Values estimated by a neural network (not first-principles results):

Calculations on monolayer InSe on As(0001) with ML-r2SCAN+rVV10 with HSE06 band edges (remark: this method failed a lab check) yield an electron Schottky barrier of 0.51 eV. With an ML model of the study of a defect (r2SCAN+rVV10, against HSE06's band edges), we obtain for interstitial fluorine (F_i) in ZnBe3Te4 (P63mc) (remark: further charges may be stable) an E_f(defect) at EF = (EV + EC)/2 for the most favorable chemical potentials of 1.24 eV. Calculations on IrV/a-Al2O3, interfacial oxygen 4.5 nm⁻² with ML-r2SCAN (remark: a learned potential made the glass; this method failed a lab check) yield an effective metal work function of 4.90 eV. With ML-r2SCAN, we obtain for CeTi2Mg12Si (P-421m) a bulk elastic modulus of 48.2 GPa. Calculations on Sr2Ni3Pt3O12 (Immm) with ML-r2SCAN, quasi-harmonic to first order yield an average linear CTE at 300 K (r2SCAN) of 7.4 ppm/K. Calculations on As2S3 (Pnma) with ML-r2SCAN+rVV10 yield a predicted electronic band gap of 1.26 eV. Calculations on Sc3Bi2Se (Immm) with ML-r2SCAN yield a predicted electronic band gap of 0.00 eV. Calculations on I-42m Cu2WS4(001) on an Immm Li2PdO2(001) substrate with ML-r2SCAN+rVV10 (remark: this method failed a lab check) yield an ideal work of separation of 0.39 J/m2. Calculations on the (112) surface of Ce6MnSi2S14 (P1) with ML-r2SCAN yield an ionization potential of 4.45 eV. With ML-r2SCAN with HSE06 band edges, we obtain for a PdBi2/AlGaN2(000-1) stack (remark: this method failed a lab check) an electron Schottky barrier of 2.76 eV. With an ML model of the study of adsorption in HSE06+D4 (starting from r2SCAN's structures), we obtain for a (011)-oriented surface of Ru3Ir (Pnma) an energy of adsorption of hydrogen from D4-corrected HSE06 of -0.90 eV. Calculations on CuPdTe2 (P-3m1) with ML-r2SCAN yield a modulus of rigidity of 23.7 GPa.